Rough figures, taken from calculations and perturbed at random

3C-SiC [F-43m], O on C's site next to a vacancy of C by approximate HSE06 => pairing energy (energy released on pairing) for O_C (q = 0) + V_C (q = 0) -> (O_C-V_C) (q = 0) 2.07 eV
cubic InP [F-43m, #216], P_In–Zn_In center by approximate HSE06 => pairing energy (energy released on pairing) for P_In (q = 0) + Zn_In (q = -1) -> (P_In-Zn_In) (q = -1) 0.2 eV
monoclinic HfO2, W_Hf by approximate HSE06 => (+2/+1) CTL below the CBM 3 eV
SiO2 [P3221, #154], diffusion of interstitial aluminum, α-quartz, +3 charge state by approximate r²SCAN => migration energy along [0 0 1] 0.01 eV
wurtzite GaN, Ge_Ga–Mg_Ga center by approximate HSE06 => pairing energy (energy released on pairing) for Ge_Ga (q = +1) + Mg_Ga (q = -1) -> (Ge_Ga-Mg_Ga) (q = 0) 0.52 eV
monoclinic ZrO2 [P21/c, #14], Ta_Zr–V_O center by approximate HSE06 => pairing energy (energy released on pairing) for Ta_Zr (q = +1) + V_O (q = +2) -> (Ta_Zr-V_O) (q = +3) -0.32 eV
wurtzite AlN [P63mc, #186], Mg_Al–Zn_Al center by approximate HSE06 => (-1/-2) CTL above the VBM 1.3 eV
ZrHfO4 [Pc, #7], Mg_Hf–Si_Hf center, compositionally ordered alloy by approximate HSE06 (remark: the host may rearrange around Mg_Hf–Si_Hf(+1); a lower state of Mg_Hf–Si_Hf(+1) may be missing; the host may rearrange around Mg_Hf(+1); a lower state of Mg_Hf(+1) may be missing) => pairing energy (energy released on pairing) for Fermi level at the host's own trapped hole's level 1.04 eV
theta-Al2O3, Hf_Al–V_O center by approximate HSE06 => pairing energy (energy released on pairing) for neutral pair from neutral constituents 1.3 eV
beta-Ga2O3 [C2/m], C on O's site next to F on O's site by approximate HSE06 (remark: the host may rearrange around C_O–F_O(+3); the host may rearrange around C_O(+2)) => pairing energy (energy released on pairing) for C_O (q = +2) + F_O (q = +1) -> (C_O-F_O) (q = +3) -0.34 eV
C [Fd-3m, #227], Be_C–Be_C center by approximate HSE06 => pairing energy (energy released on pairing) for Be_C (q = 0) + Be_C (q = 0) -> (Be_C-Be_C) (q = 0) 3.11 eV
zinc-blende CdTe, P_Te–V_Cd center by approximate HSE06 (remark: the host may rearrange around P_Te–v_Cd(-1); P_Te–v_Cd can rearrange into a lower defect) => pairing energy (energy released on pairing) for P_Te (q = -1) + V_Cd (q = 0) -> (P_Te-V_Cd) (q = -1) 0.6 eV
cassiterite (SnO2), Sb_Sn–Zn_Sn center by approximate HSE06 => (+1/0) CTL above the VBM 0.53 eV
HfSiO4 [I41/amd, #141], diffusion of interstitial tin, zircon-type, neutral by approximate HSE06 (remark: The lowest form's or the saddle's largest moves, in the smaller cell and then in HSE06, add up to over 0.8 Å, so HSE06's value is less sure) => migration energy along [0 0 1] 0.35 eV
hexagonal GeO2, N_O–Y_Ge center by approximate HSE06 (remark: N_O–Y_Ge can rearrange into a lower defect; the host may rearrange around N_O–Y_Ge(+1); the host may rearrange around N_O–Y_Ge(+2)) => (+2/+1) CTL above the VBM 1.68 eV
diamond cubic Si [Fd-3m], P on Si's site next to interstitial O by approximate HSE06 => pairing energy (energy released on pairing) for p-type limit, E_F = E_v 0.26 eV
zircon (ZrSiO4), F_O–H_i center by approximate HSE06 => (+2/0) CTL below the CBM 2.31 eV